Estimated by a model fitted to DFT

When Fm-3m Au(110) on P6322 Ni3N(11-21) is calculated with surrogate r²SCAN+rVV10, the W_sep is 2.8 J m-2.
We ran surrogate r²SCAN+rVV10 on hexagonal Cd (0001) deposited on trigonal AgScSe2 (0001) (remark: this method failed a lab check: work of separation) and found that its W_sep is 1.2 J m-2.
We ran surrogate r²SCAN+rVV10 on P6/mmm TaB2(0001) on Fm-3m SnTe(111) (remark: this method failed a lab check: work of separation) and found that its W_sep is 2.5 J m-2.
When orthorhombic BaB2Se6 (001) deposited on pyrochlore-type La2Zr2O7 (110) is calculated with surrogate r²SCAN+rVV10, the W_sep is 0.3 J m-2.
We ran surrogate r²SCAN+rVV10 on cubic TmMg (100) deposited on cubic RuAl (100) and found that its W_sep is 4.5 J m-2.
We ran surrogate r²SCAN+rVV10 on cubic NbO (100) deposited on cubic TiC (100) and found that its W_sep is 5.2 J m-2.
When rhombohedral NaLuS2 (10-14) deposited on cubic NaCl (100) is calculated with surrogate r²SCAN+rVV10, the W_sep is 0.8 J m-2.
When tetragonal TiAl (110) deposited on body-centered cubic Ta (100) is calculated with surrogate r²SCAN+rVV10, the W_sep is 3.5 J m-2.
We ran surrogate r²SCAN+rVV10 on tetragonal FePt (001) deposited on hexagonal perovskite Ba5Ta4O15 (0001) (remark: this method failed a lab check: work of separation) and found that its W_sep is 0.3 J m-2.
When Im-3m Ir3Ge7(100) on I-43m Li3NbO4(100) is calculated with surrogate r²SCAN+rVV10 (remark: this method failed a lab check: work of separation), the W_sep is 0.8 J m-2.
When Fm-3m GeTe(100) on Pm-3m Mg3NF3(100) is calculated with surrogate r²SCAN+rVV10, the W_sep is 0.8 J m-2.
When Pca21 ZrO2(110) on Cmc21 Si2N2O(110) is calculated with surrogate r²SCAN+rVV10, the W_sep is 2.6 J m-2.
When cubic ScB12 (110) deposited on rhombohedral RbDyO2 (10-14) is calculated with surrogate r²SCAN+rVV10 (remark: this method failed a lab check: work of separation), the W_sep is 1.7 J m-2.
We ran surrogate r²SCAN+rVV10 on FeB-type TiB (001) deposited on orthorhombic CaAg (001) and found that its W_sep is 2.3 J m-2.
We ran surrogate r²SCAN+rVV10 on P-6m2 ZrTe(10-10) on Pnma Ir2Si(100) and found that its W_sep is 2 J m-2.
When cubic PtSn2 (111) deposited on body-centered cubic Na (110) is calculated with surrogate r²SCAN+rVV10, the W_sep is 1.2 J m-2.
When Ag(111) on ZnWO4(010) (wolframite structure) is calculated with surrogate r²SCAN+rVV10 (remark: this method failed a lab check: a work of adhesion's change between two substrates), the W_sep is 0.6 J m-2.
When Al (001) on TiAl-terminated antiperovskite-structured Ti3AlN (111) is calculated with surrogate r²SCAN+rVV10 (remark: this method has passed no lab check, and failed one on pairs that react), the W_sep is 3.2 J m-2.
We ran surrogate r²SCAN+rVV10 on orthorhombic CrB (010) deposited on tetragonal AgLaOS (001) (remark: this method failed a lab check: work of separation) and found that its W_sep is 2.3 J m-2.
We ran surrogate r²SCAN+rVV10 on hexagonal Nb2GaC (0001) deposited on α-Tl (0001) and found that its W_sep is 2.4 J m-2.
When hexagonal Co (10-11) deposited on trigonal Sb2Te (0001) is calculated with surrogate r²SCAN+rVV10, the W_sep is 1.6 J m-2.
We ran surrogate r²SCAN+rVV10 on orthorhombic Ba2ZnSb2 (011) deposited on hexagonal NaO (10-10) and found that its W_sep is 0.8 J m-2.
We ran surrogate r²SCAN+rVV10 on orthorhombic ZrGe2 (001) deposited on cubic MgAg (110) and found that its W_sep is 1.7 J m-2.
When Pm-3m ThTe(110) on I4/mmm TiAl3(112) is calculated with surrogate r²SCAN+rVV10, the W_sep is 2 J m-2.
We ran surrogate r²SCAN+rVV10 on rhombohedral Pt2Te3 (0001) deposited on full-Heusler Co2FeSi (110) and found that its W_sep is 1.3 J m-2.
We ran surrogate r²SCAN+rVV10 on P-3m1 ZrS2(0001) on Pmn21 Cu2CdSiS4(010) and found that its W_sep is 0.3 J m-2.
We ran surrogate r²SCAN+rVV10 on P42/n Zr3Si(100) on Pm-3m Cu3Au(110) and found that its W_sep is 3.6 J m-2.
We ran surrogate r²SCAN+rVV10 on Ni (111) on N-terminated antiperovskite-structured Ti3AlN (001) (remark: this method has passed no lab check, and failed one on pairs that react) and found that its W_sep is 3.8 J m-2.
We ran surrogate r²SCAN+rVV10 on cubic RbCl (110) deposited on orthorhombic Sr2Nb2O7 (010) and found that its W_sep is 0.5 J m-2.
When tetragonal TiAl (101) deposited on trigonal SrMg2Sb2 (0001) is calculated with surrogate r²SCAN+rVV10 (remark: this method failed a lab check: work of separation), the W_sep is 1.3 J m-2.
When 3C-Ag (110) deposited on hexagonal WC (11-20) is calculated with surrogate r²SCAN+rVV10, the W_sep is 2.4 J m-2.
When trigonal Sb2Te (0001) deposited on cubic K2O (111) is calculated with surrogate r²SCAN+rVV10 (remark: this method failed a lab check: work of separation), the W_sep is 0.4 J m-2.